Estimated by a model fitted to DFT

B2 TiTc (111) grown on monoclinic NbSb$_2$ (10-1) by ML-r²SCAN+rVV10 => work of separation 3.5 J/m²
C49 ZrSi$_2$ (021) grown on orthorhombic Sc$_2$Se$_3$ (001) by ML-r²SCAN+rVV10 (remark: this method failed a lab check: work of separation) => work of separation 0.9 J/m²
orthorhombic CaCl$_2$ (010) grown on rhombohedral YOF (01-12) by ML-r²SCAN+rVV10 => work of separation 0.4 J/m²
tetragonal SrNb$_4$O$_6$ (001) grown on cubic CoCr$_2$O$_4$ (100) by ML-r²SCAN+rVV10 (remark: this method failed a lab check: work of separation) => work of separation 2.5 J/m²